ScMn6As4 (P-6m2, hexagonal); ML-r²SCAN; predicted band gap E_g: 0.00 eV
HfTaV (Imma, orthorhombic); ML-r²SCAN; predicted band gap E_g: 0.00 eV
GdIrCl (R-3m, rhombohedral); ML-r²SCAN+rVV10; predicted band gap E_g: 0.00 eV
TaGeC6 (P63mc, hexagonal); ML-TASK; predicted band gap E_g: 0.00 eV